The numbers that follow are not calculations or measurements: all are machine-learned estimates of what the specified method would give. Some random noise has been added.

For the pairing energy (energy released on pairing) for neutral defects of a Nb–Zr defect pair (Nb_Ga–Zr_i) in zincblende GaAs, surrogate hybrid DFT (HSE06) yields 1.6 eV.
The surrogate hybrid DFT (HSE06) number for the pairing energy (> 0 is attractive) for neutral pair from neutral constituents of a Na substitutional on In adjacent to interstitial Co in InGaZnO$_4$ (indium gallium zinc oxide) (#10, an ordered alloy) is 4.2 eV.
Here the pairwise binding energy for a complex of the Bi-on-S substitution and the Re_W substitutional defect at nearest-neighbour separation in monolayer WS2 (remark: all defects neutral) is given by surrogate hybrid DFT (HSE06) as 1.0 eV.
For the binding energy (positive if they attract) (between neutral defects) of Cr on Zn's site next to Se on O's site in InGaZnO4 (P2/m, an ordered alloy), surrogate hybrid DFT (HSE06) yields about -0.45 eV.
Property: binding energy (positive if they attract) (between neutral defects); system: the Sᵢ-Mg_Al associate in theta-Al₂O₃; surrogate hybrid DFT (HSE06) value: about 2.23 eV.
With the surrogate hybrid DFT (HSE06) functional, the complex binding energy (positive means attraction) for neutral defects for the selenium-rhenium pair (Se$_{\mathrm{O}}$–Re$_{\mathrm{Al}}$) in theta-alumina works out to 0.8 eV.
As for Zr on B's site next to interstitial Al in cubic BAs (F-43m), the binding energy Eb for neutral defects (energy cost of separating the pair) with surrogate hybrid DFT (HSE06) comes out at about 1.7 eV.
The surrogate hybrid DFT (HSE06) value of the complex binding energy (neutral defects, > 0 is attractive) for the Si-Y pair (Si(O)–Y(Ga)) in beta-gallium oxide (C2/m, no. 12) is about -1.2 eV.
Property: binding energy (positive if they attract) (between neutral defects); system: vanadium substituting for indium next to interstitial chromium in bixbyite indium oxide (Ia-3); surrogate hybrid DFT (HSE06) value: 2.0 eV.
Within surrogate hybrid DFT (HSE06), the neutral complex binding energy for a pair of adjacent defects in monolayer MoTe2 comprising a single N atom replacing Mo and a single Al atom replacing Te comes to 2.4 eV.
Surrogate hybrid DFT (HSE06) | the Pd–Co complex (Pd_i–Co_i) in cubic zinc sulphide | binding energy (positive if they attract) (between neutral defects) | 1.0 eV
Surrogate hybrid DFT (HSE06) puts the binding energy (isolated defects minus complex) for neutral defects for a Znᵢ-As_Te pair in zincblende cadmium telluride at 1.8 eV.
Estimated binding energy (neutral defects, energy cost of separating the pair) for $\mathrm{Bi_{N}}$–$\mathrm{Ga_{Si}}$ in β-Si$_{3}$N$_{4}$ (P6$_{3}$/m, no. 176) (surrogate hybrid DFT (HSE06)): 2.3 eV.
For the Br_{C}-Sc_{Si} associate in 4H-SiC (P6_3mc, hexagonal), we find the surrogate hybrid DFT (HSE06) binding energy (neutral pair from neutral constituents, positive = bound) to be about 3.42 eV.
Property: binding energy (positive if they attract) (between neutral defects); system: a complex of Sb-site H and a Zn interstitial defect in GaSb-I; surrogate hybrid DFT (HSE06) value: about 3.0 eV.
Entry for a defect pair of a lanthanum substitutional on yttrium and a beryllium substitutional on yttrium (La_Y–Be_Y) in C-type yttrium(III) oxide: surrogate hybrid DFT (HSE06) pair binding energy (positive = bound) for neutral defects = 0.79 eV.
We consider a defect pair of a N dopant on an O site and Ni at an interstitial site in A-lanthanum oxide, for which the surrogate hybrid DFT (HSE06) pairing energy for neutral pair from neutral constituents (isolated defects minus complex) is 3.4 eV.
